Predictions of a model fitted to DFT for materials that may not exist (not calculations):

When the (101) surface of Mg2FeO3Cl (P4/nmm) (from the bulk band edges) is calculated with ML-HSE06, the ionization potential is 6.87 eV.
When amorphous Sr56Sb44 oxynitride with 34% N is calculated with ML-r2SCAN (remark: a learned potential made the glass), the formation energy is -1.86 eV atom⁻¹.
When Ag diffusion via vacancies in SrCa₄Ag (P2₁/m, monoclinic) (path: the easiest) is calculated with ML-r2SCAN on a learned potential's paths, the migration barrier E_m is 1.00 eV.
When Fe₇Ga₄Al₅ (P4mm, tetragonal) is calculated with ML-r2SCAN, the ΔE_f is -0.14 eV atom⁻¹.
We ran an ML model of a learned potential on glassy Ga₄₈Sb₃₆S₁₆ and found that its mass density ρ_m is 5.01 g/cc.
When Rb2Er2SO7 (R3) is calculated with ML-GW (G₀W₀@r2SCAN) (remark: 4f levels left out), the predicted E_gap is 6.32 eV.
We ran ML-r2SCAN on Lu₃Mg₈Nb₃Sn₂O₁₉ (Pbcn, orthorhombic) and found that its high-frequency dielectric constant ε_∞ (r2SCAN) is 4.84.
We ran ML-r2SCAN+rVV10 with HSE06 band edges on cubic TbZn(111)/rhombohedral AlF₃(101̄1) (remark: this method failed a lab check; 4f levels left out) and found that its n-type Schottky barrier is 2.47 eV.
When the interface between Ir₂Si and ZnTe(001) is calculated with ML-r2SCAN with HSE06 band edges (remark: this method failed a lab check), the n-type Schottky barrier is 1.34 eV.
When glassy Si₀.₈Mg₀.₂O₁.₁₂N₀.₄₆ is calculated with ML-r2SCAN (remark: a learned potential made the glass), the formation energy is -2.30 eV atom⁻¹.
We ran ML-r2SCAN+rVV10 on B-terminated TaB₂(0001) covered by CuZn(110) (remark: this method failed a lab check) and found that its reversible work per unit area to separate the interface into two free surfaces is 2.76 J m⁻².
When Ho replacing Cd in AgCuCdSiS₄ (I4̄, tetragonal) is calculated with ML-DD-RSH-CAM (remark: further charges may be stable; 4f levels left out), the (+/0) thermodynamic transition level above the valence band edge is 2.60 eV.